Estimated by a model fitted to DFT

Crystal, Functional, Remark, Work of separation [J/m2]
Pnma Cr3C2(100) on P4/mmm TiAl(001), ML-estimated r²SCAN+rVV10, -, 6.05
F-43m NbFeSb(110) on I-42d CuGaS2(110), ML-estimated r²SCAN+rVV10, -, 1.45
FePt (001) grown on KH (110), ML-estimated r²SCAN+rVV10, this method failed a lab check: work of separation, 1.2
Y₃Ge₅ (010) grown on TiRe (110), ML-estimated r²SCAN+rVV10, -, 3.26
Im-3m Ir3Ge7(110) on Pm-3m NbO(110), ML-estimated r²SCAN+rVV10, -, 2.31
BaAu₂O₄ (100) grown on MgGeN₂ (100), ML-estimated r²SCAN+rVV10, -, 2.1
TaAs₂ (101̄) grown on MgBr₂ (0001), ML-estimated r²SCAN+rVV10, this method failed a lab check: work of separation, 0.21
Zr₅Si₃ (0001) grown on Nb₂GaC (0001), ML-estimated r²SCAN+rVV10, -, 4.4
LiPd (101̄1) grown on B₆O (0001), ML-estimated r²SCAN+rVV10, this method failed a lab check: work of separation, 3.25
TaSb₂ (101̄) grown on VB (010), ML-estimated r²SCAN+rVV10, -, 2.59
YAg (111) grown on V (100), ML-estimated r²SCAN+rVV10, -, 2.76
Ta₅Ge₃ (110) grown on K₂Te (111), ML-estimated r²SCAN+rVV10, this method failed a lab check: work of separation, 0.76
LaCuO₂ (011̄2) grown on CrBr₃ (0001), ML-estimated r²SCAN+rVV10, -, 0.39
Pd₃S (001) grown on Ti₆O (0001), ML-estimated r²SCAN+rVV10, -, 4.23
Li₂Se (110) grown on RbTbSe₂ (101̄4), ML-estimated r²SCAN+rVV10, -, 0.51
TiSi₂ (021) (Cmcm) grown on TiGa₃ (112), ML-estimated r²SCAN+rVV10, -, 2.34
FeRh (111) grown on IrGe (011), ML-estimated r²SCAN+rVV10, -, 3.42
ScTe (101̄0) grown on CaZn₂As₂ (0001), ML-estimated r²SCAN+rVV10, this method failed a lab check: work of separation, 0.31
Ir₂P (100) grown on Ca₂PI (101̄4), ML-estimated r²SCAN+rVV10, this method failed a lab check: work of separation, 2.16
Dy (0001) grown on MgPd (100), ML-estimated r²SCAN+rVV10, -, 3.42
Co₂MnGe (100) grown on PdSe₂ (001), ML-estimated r²SCAN+rVV10, this method failed a lab check: work of separation, 2.25
PtAl (110) grown on Nb₅Si₃ (100), ML-estimated r²SCAN+rVV10, -, 3.76
ScAlO₃ (100) grown on Bi₁₂SiO₂₀ (110), ML-estimated r²SCAN+rVV10, -, 1.24
SrF₂ (111) grown on ZnSnP₂ (110), ML-estimated r²SCAN+rVV10, -, 0.29
Y₅Ge₃ (0001) grown on cubic C (111), ML-estimated r²SCAN+rVV10, this method failed a lab check: work of separation, 3.98
PrMg (110) grown on LaMg₃ (110), ML-estimated r²SCAN+rVV10, -, 1.75
TaSb₂ (101̄) grown on K₂Se (111), ML-estimated r²SCAN+rVV10, this method failed a lab check: work of separation, 0.39
VTc (110) grown on PbBrF (001), ML-estimated r²SCAN+rVV10, this method failed a lab check: work of separation, 0.99
P-31m Ta2N(11-2-1) on C2/c SrAl4O7(100), ML-estimated r²SCAN+rVV10, this method failed a lab check: work of separation, 1.19
P4/mmm CuAu(110) on P-62m Pd2Si(10-10), ML-estimated r²SCAN+rVV10, -, 2.79
YGe (111) grown on SrMg₂Bi₂ (101̄1), ML-estimated r²SCAN+rVV10, this method failed a lab check: work of separation, 0.95
Zr₂InN (0001) grown on FeAl₆ (100), ML-estimated r²SCAN+rVV10, -, 3.34